Machine-learning estimates, not calculations

1. bulk 2H-WS2, B atom occupying a W site beside As replacing a W atom: ML-predicted HSE06 (remark: shallow levels aren't counted) charge transition level (-1/-2) below the conduction band minimum 0.87 eV
2. germanium (Ge), complex formed by a substitutional S atom and an interstitial vanadium atom: surrogate HSE06 pairing energy for neutral pair from neutral constituents (> 0 is attractive) 1.42 eV
3. ZnO [P63mc], mobile interstitial Ti [+2], wurtzite: ML-r2SCAN migration energy 1.06 eV
4. cassiterite (SnO2), Ca_Sn-Ti_Sn pair: surrogate HSE06 binding energy of the pair in charge state -2 0.33 eV
5. α-quartz SiO2 [P3221], complex of Sr on the Si sublattice and Na at an interstitial site at nearest-neighbour separation: ML-estimated HSE06 (remark: shallow levels aren't counted) ε(0/-1) above the valence band maximum 2.37 eV
6. diamond cubic Si [Fd-3m], vacant Si site next to the C_i defect: surrogate HSE06 (remark: shallow levels aren't counted) transition level above valence band (0/-1) 0.93 eV
7. polar orthorhombic HfO2, P at a site normally held by O and the Hf monovacancy on neighbouring sites: ML-estimated HSE06 stabilization energy of the pair in P_O(-1) + v_Hf(-4) → P_O–v_Hf(-5) 0.12 eV
8. beta-Ga2O3 [C2/m], complex of one Al atom in place of a host Ga atom and Ag substituting for Ga at nearest-neighbour separation: estimated HSE06 (remark: shallow levels aren't counted) energy of the -1/-2 transition above the valence band top 1.96 eV
9. wurtzite GaN [P63mc], B_Ga-Na_Ga complex: ML-HSE06 (remark: shallow levels aren't counted) CBM-referenced depth of ε(+1/0) 2.94 eV
10. Si2N2O [Cmc21], interstitial Re diffusion, orthorhombic, charge +1: estimated r2SCAN rate-limiting migration barrier 0.95 eV
11. HfZrO4 [Pc], Al on the Zr sublattice and a single Ag atom replacing Zr side by side, an ordered alloy: estimated HSE06 charge-conserving binding energy for Ag_Zr(0) + Al_Zr(0) → Ag_Zr–Al_Zr(0) 1.3 eV
12. zinc-blende AlAs, Ga replacing an Al atom paired with Sc replacing an Al atom: ML-predicted HSE06 equilibrium binding energy at the valence band's top 0.02 eV
13. α-Al2O3, nearest-neighbor pair of a Cu_i interstitial and Hf in place of one Al atom: ML-predicted HSE06 binding energy of the pair in charge state 0 2.08 eV
14. SiC [P63mc], mobile interstitial Co, q = +2, 4H: ML-estimated HSE06 long-range migration barrier 2.53 eV
15. w-AlN, Fe-on-Al substitution as a nearest neighbour of La occupying one Al site: ML-predicted HSE06 binding energy (positive if they attract) (between neutral defects) 0.2 eV
16. bixbyite Y2O3, Ni in interstitial configuration with charge +1: ML-estimated HSE06 migration barrier 0.96 eV
17. GeO2 [P3121], Mo interstitial in the +3 charge state, α-quartz: ML-estimated HSE06 migration barrier 1.13 eV
18. hexagonal La2O3, Sc substituting for La paired with substitutional Zr on the La sublattice: ML-HSE06 pair binding energy at total charge +1 0.28 eV
19. h-BN [P63/mmc], Ge-on-B substitution next to Zr at a site normally held by B: estimated HSE06 (remark: shallow levels aren't counted) (0/-1) level measured from the valence band maximum 4.4 eV
20. hafnon, HfSiO4, Fe on Hf's site next to Se on O's site: estimated HSE06 stabilization energy of the pair in Fe_Hf(-1) + Se_O(+1) → Fe_Hf–Se_O(0) 1.71 eV
21. zinc-blende SiGe, nearest-neighbor pair of an extra, interstitial Fe atom and P at a Ge site, an ordered alloy: surrogate HSE06 (remark: shallow levels aren't counted) +1/0 ionization level above the VBM 1.1 eV
22. tetragonal SrTiO$_{3}$, O self-interstitial paired with a vanadium interstitial defect: surrogate HSE06 E$_{b}$ (> 0 is attractive) for (O$_\text{i}$–vanadium$_\text{i}$)$^{•••}$ from O$_\text{i}^{×}$ + vanadium$_\text{i}^{•••}$ 0.24 eV
23. monoclinic ZrO2 [P21/c], nearest-neighbor pair of a Li interstitial and a Sr atom occupying a Zr site: ML-estimated HSE06 fixed-charge binding energy for Sr_Zr(0) + Li_i(+1) → Sr_Zr–Li_i(+1) 0.34 eV
24. In0.5Ga0.5As, with In and Ga in alternate (001) planes (the real alloy is mostly random), Sn at an In site beside substitutional Mn on the In sublattice: ML-estimated HSE06 Fermi-level-dependent binding energy at mid-gap 0.26 eV
25. cubic InP [F-43m], As_In-P_In complex: ML-HSE06 binding energy of the neutral pair 0.57 eV
26. anatase TiO2, scandium on the titanium site paired with an extra, interstitial chlorine atom: ML-estimated HSE06 (remark: shallow levels aren't counted) ε(0/-1) referenced to the valence band edge 2.79 eV
27. rhombohedral LaAlO3, interstitial Br atoms, q = +1: ML-estimated HSE06 long-range migration barrier 1.59 eV
28. InGaZnO4 [P2/m], V_Zn defect in the first coordination shell of Ca on the In sublattice, an ordered alloy: ML-HSE06 binding energy (positive if they attract) (Ca_In(-1) + v_Zn(-1) → Ca_In–v_Zn(-2)) -0.14 eV
29. cubic Sc2O3, Be interstitial in the first coordination shell of Y occupying one Sc site: estimated HSE06 binding energy (positive if they attract) (Y_Sc(0) + Be_i(0) → Y_Sc–Be_i(0)) 0.34 eV
30. β-Si3N4, 1NN complex of P occupying one N site with the Na interstitial: surrogate HSE06 (remark: shallow levels aren't counted) transition level above valence band (+1/-1) 4.42 eV
31. bromellite (BeO), Li on Be's site next to W on Be's site: surrogate HSE06 binding energy (positive if they attract) (Fermi level at the conduction band's bottom) -1.44 eV
32. ZnSe [F-43m], substitutional Ni on the Zn sublattice diffusing with a Zn vacancy in charge state -2, zinc-blende: ML-predicted r2SCAN long-range migration barrier 1.37 eV